Estimated by a model fitted to DFT

monoclinic Ga₂O₃ (100)/BaGeO₃ (001) stack by ML-predicted r2SCAN+rVV10 => interfacial work of separation 1.09 J/m^2
Cmcm SrSn(010) on I-42d CuBS2(103) by ML-predicted r2SCAN+rVV10 (remark: this method failed a lab check: work of separation) => interfacial work of separation 1.03 J/m^2
MoC (101̄0)/ScTe (101̄1) stack by ML-predicted r2SCAN+rVV10 => interfacial work of separation 3.06 J/m^2
Fm-3m ThP(100) on P-3m1 MgI2(0001) by ML-predicted r2SCAN+rVV10 (remark: this method failed a lab check: work of separation) => interfacial work of separation 0.28 J/m^2